Output of a DFT surrogate:

compound	symmetry	method	result
bcc W(110)/bcc W(110), coincidence cell 4	-	ML-r2SCAN+rVV10	contact potential difference Φ(film) − Φ(substrate) -0.01 eV
ordered Mg0.75Zn0.25PdF6	P-31c	ML-DFT (r2SCAN)	calculated density 4.29 g/cm^3
RhRuAl2	P4/mmm	ML-DFT (r2SCAN)	reflectance at the dip 35.5 %
Mg6Zn3SiPd3Pt3Rh2	F-43m	ML-DFT (r2SCAN)	imaginary part of the interband dielectric function at 0.75 eV 47.8